At the ML-r2SCAN with HSE06 band edges level, In on Ti's site in TiGe2O6 (space group C2/c) (in the growth that favours it most) (remark: further charges may be stable) shows a midgap formation energy of 1.10 eV.

According to an ML model of the study of a defect (r2SCAN, against HSE06's band edges), a hydrogen interstitial (H_i) in Be2Si2SbAs3 (space group #7) (remark: further charges may be stable) has an E_form (mid-gap Fermi level, growth conditions favoring the defect) of 1.86 eV.

At the ML model of the study of a defect (r2SCAN, against HSE06's band edges) level, Fe on Ga's site in Ag2Ga2Se3S (space group C2) (remark: further charges may be stable) shows an E_form (mid-gap Fermi level, growth conditions favoring the defect) of 0.25 eV.

At the ML-r2SCAN with HSE06 band edges level, interstitial Fe in SiGe (space group R3m) (in the growth that favours it most) (remark: further charges may be stable) shows a midgap formation energy of 2.65 eV.

At the ML-r2SCAN with HSE06 band edges level, oxygen incorporated on the phosphorus sublattice (OP) in SrZnPF (space group #129) (growth conditions giving the lowest defect formation energy) (remark: further charges may be stable) shows a midgap formation energy of 1.79 eV.

At the ML-r2SCAN with HSE06 band edges level, aluminum incorporated on the germanium sublattice (AlGe) in Hf3GeO8 (space group #121) (growth conditions giving the lowest defect formation energy) (remark: further charges may be stable) shows a midgap formation energy of -0.47 eV.

At the ML-r2SCAN with HSE06 band edges level, Se vacancy in AgAl5Se8 (space group F-43m) (in the growth that favours it most) (remark: further charges may be stable) shows a midgap formation energy of 0.99 eV.

According to ML-r2SCAN+rVV10 with HSE06 band edges, Fe on Dy's site in RbDyS2 (space group R-3m) (in the growth that favours it most) (remark: further charges may be stable) has a midgap formation energy of 1.46 eV.

At the ML model of the study of a defect (r2SCAN, against HSE06's band edges, with one trapped carrier's self-interaction removed) level, interstitial Li in HfZr3O8 (space group P-1) (remark: further charges may be stable) shows an E_form (mid-gap Fermi level, growth conditions favoring the defect) of -0.52 eV.

At the ML-r2SCAN with HSE06 band edges level, In vacancy in In2AuPSe4 (space group I-4) (in the growth that favours it most) (remark: further charges may be stable) shows a midgap formation energy of 1.18 eV.

According to an ML model of the study of a defect (r2SCAN, against HSE06's band edges), a fluorine interstitial (F_i) in InAl3N4 (space group #8) (remark: further charges may be stable) has an E_form (mid-gap Fermi level, growth conditions favoring the defect) of 3.37 eV.

According to an ML model of the study of a defect (r2SCAN+rVV10, against HSE06's band edges), a boron interstitial (B_i) in Si2As2Se5 (space group #164) (remark: further charges may be stable) has an E_form (mid-gap Fermi level, growth conditions favoring the defect) of 1.34 eV.